Estimates from a network trained on simulations for possibly hypothetical materials (not first-principles results)

We ran ML-r2SCAN+rVV10 on a F-43m VFeSb(110)/Pna21 CdP2(100) stack and found that its shortest distance across the interface is 2.24 Å.
When a P21/c MoO2(10-1)/F-43m BeTe(110) stack is calculated with ML-r2SCAN+rVV10, the shortest distance across the interface is 1.51 Å.
We ran ML-r2SCAN+rVV10 on P63/mmc NiAs(10-11) on P-3m1 Tm2O2S(0001) and found that its shortest distance across the interface is 1.92 Å.
When R-3m RbHoSe2(10-11) on F-43m BeS(110) is calculated with ML-r2SCAN+rVV10, the shortest distance across the interface is 2.31 Å.